Approximate values from a learned model for materials that may not exist (not calculations):

Crystal, Symmetry, Case, Method, "Average lattice thermal conductivity κL at 300 K without isotope scattering (Boltzmann transport equation, r2SCAN) [W/mK]"
SnGa3MgP5, C222_1, temperature: 300, ML-r²SCAN, 33